The numbers that follow are not calculations or measurements: all are machine-learned estimates of what the specified method would give. Some random noise has been added.

The table lists the surrogate r2SCAN+rVV10 relaxed work of adhesion for a layer of Os (0001) on a substrate of rutile-type GeO2 (110) with 7.0e14 fluorine atoms per square centimetre sandwiched between them (remark: this method failed a lab check: a work of adhesion's change between two substrates) as 1.50 J/m².
As for a layer of NiAl (110) on a substrate of NbN (001) with 0.50 ML of carbon sandwiched between them (remark: this method has passed no lab check, and failed one on pairs that react), the relaxed separation energy per unit area with surrogate r2SCAN+rVV10 comes out at 2.6 J/m².
Question: For the Cu (111)/LiTaO3 (10-10) interface with a sheet density of 5.0e14 chlorine atoms per cm² (remark: this method failed a lab check: a work of adhesion's change between two substrates), what is the relaxed work of separation (cost per unit area of detaching the film, with the impurity on the more favourable face) in surrogate r2SCAN+rVV10? Answer: 0.4 J/m².
We consider Pd on Cu's site next to interstitial Zr in Cu2O (Pn-3m), for which the surrogate DFT-HSE06 binding energy Eb for neutral pair from neutral constituents (positive means attraction) is about 1.0 eV.
The surrogate DFT-r2SCAN value of the energy of segregation (dopant at the optimal interface site minus dopant in the semiconductor) for silicon occupying one Ge site in the interfacial region of ZrSi/Ge (111) (remark: an idealized interface) is -0.34 eV.
Within the surrogate DFT-r2SCAN approximation, the relaxed film-substrate work of separation for a film of Rh (111) on LiNbO3 (11-20) with sulfur at 1/4 monolayer coverage at the interface (remark: not checked against measurements) takes the value 0.18 J/m².
For bixbyite-type In2O3 (110) covered first with 1.1e15 carbon atoms per square centimetre and then with CuPd (110) (remark: not checked against measurements), the relaxed film-substrate work of separation at the surrogate DFT-r2SCAN level of theory is about 0.73 J/m².
For a system consisting of H on P's site next to W on Ga's site in zinc-blende GaP (F-43m), the surrogate DFT-HSE06 binding energy for neutral defects (energy cost of separating the pair) is about 0.8 eV.
Based on surrogate DFT-r2SCAN, the best-site segregation energy (interface minus semiconductor interior) for a single magnesium atom replacing Si sitting between the YGe (CrB type) film and the Si (111) surface (remark: an idealized interface) is estimated at -2.3 eV.
The surrogate DFT-r2SCAN prediction for the dopant segregation energy (positive if the dopant prefers the semiconductor interior to every interface site) of the antimony-on-Si substitution at the interface of Hf2Ga3 (relaxed from COD 1522706) on Si (110) (remark: an idealized interface) is -1.54 eV.
System: substitutional bromine paired with substitutional tungsten (BrGe–WGe) in α-Ge; functional: surrogate DFT-HSE06; binding energy (positive if they attract) (between neutral defects): 1.8 eV.
